ML estimates for materials that may not exist (not calculations).

According to ML-r²SCAN+U, tetragonal Ba5Ho8Ca4O21 in I4/m (remark: 4f levels left out) has a predicted least direct gap of 3.92 eV.
At the ML-r²SCAN+rVV10 level, tetragonal Sr3PbS4 in I4/mmm shows a predicted least direct gap of 1.97 eV.
According to ML-HSE06, La4Os6S19 in I23 has a predicted least direct gap of 0.75 eV.
According to ML-r²SCAN, CaMgSn2O6 in R3 has a predicted least direct gap of 3.40 eV.
At the ML-HSE06 level, MgAlVMoN4 in Pmma shows a predicted least direct gap of 1.61 eV.
According to ML-r²SCAN, rhombohedral Rb2Ni3PtS6 in R-3m has a predicted least direct gap of 1.22 eV.
At the ML-r²SCAN+U level, rhombohedral Ce5Mg2Th2O16 in R3m shows a predicted least direct gap of 2.37 eV.
According to ML-HSE06, monoclinic Mg4MnS5 in C2/m has a predicted least direct gap of 3.60 eV.
According to ML-r²SCAN, Ac2YInO6 in P21/c has a predicted least direct gap of 4.74 eV.
According to ML-r²SCANh, orthorhombic Al2TiO5 in Cmcm has a predicted least direct gap of 4.65 eV.
According to ML-GW (G0W0 from r²SCAN), monoclinic ordered Cs0.5Rb0.5ScS2 in C2/c has a predicted least direct gap of 4.17 eV.
According to ML-HSE06, B5Ge38N5 in Cm has a predicted least direct gap of 0.65 eV.
At the ML-HSE06 level, monoclinic CaTiHfO5 in C2/c shows a predicted least direct gap of 5.01 eV.
According to ML-HSE06, BaLiPuO5 in C2/c has a predicted least direct gap of 3.14 eV.
According to ML-r²SCAN+rVV10, FrScS2 in R-3m has a predicted least direct gap of 2.59 eV.
At the ML-r²SCAN level, GeSn2F9 in P1 shows a predicted least direct gap of 4.03 eV.